# ML estimates (not first-principles results)

When CeAg2Te3 (space group Cmce) is calculated with ML-DFT-r2SCAN, the vibrational free energy (298 K) is -71 meV/atom. When Na2LiB6Ru3O36 (space group P21) is calculated with ML-DFT-r2SCAN, the vibrational free energy (298 K) is 61 meV/atom. When Sc4YLa3O12 (space group Pm) is calculated with ML-DFT-r2SCAN, the vibrational free energy (298 K) is 31 meV/atom. We ran ML-r²SCAN+rVV10 on Cd2Ti8Te11 (space group P-3m1) and found that its vibrational free energy (298 K) is -41 meV/atom. We ran ML-DFT-r2SCAN on Rb2BiPuO6 (space group Fm-3m) and found that its vibrational free energy (298 K) is -3 meV/atom. When AlScTe3 (space group C2/m) is calculated with ML-r²SCAN+rVV10, the vibrational free energy (298 K) is -38 meV/atom. When SbNO2F6 (space group P2/c) is calculated with ML-r²SCAN+rVV10, the vibrational free energy (298 K) is 37 meV/atom. When YTlIn2O6 (space group R3) is calculated with ML-r²SCAN+U, the vibrational free energy (298 K) is 24 meV/atom. We ran ML-DFT-r2SCAN on TaGdNaCsO5 (space group P4/nmm) and found that its vibrational free energy (298 K) is 15 meV/atom. When TiCuMgF6 (space group P21) is calculated with ML-DFT-r2SCAN, the vibrational free energy (298 K) is 14 meV/atom. We ran ML-DFT-r2SCAN on ZnBMo2H4Cl3O9 (space group P-1) and found that its vibrational free energy (298 K) is 90 meV/atom. We ran ML-DFT-r2SCAN on BiAg2F5 (space group Pnma) and found that its vibrational free energy (298 K) is -28 meV/atom. We ran ML-DFT-r2SCAN on Pt9Ca2Y (space group P63/mmc) and found that its vibrational free energy (298 K) is -48 meV/atom. When ordered Hf0.25Ti0.75Cu4S4 (space group Pmc21) is calculated with ML-DFT-r2SCAN, the vibrational free energy (298 K) is -15 meV/atom. When KSb4F13 (space group I-4) is calculated with ML-DFT-r2SCAN, the vibrational free energy (298 K) is -7 meV/atom. We ran ML-DFT-r2SCAN on Mn2C (space group Pnnm) and found that its vibrational free energy (298 K) is 30 meV/atom.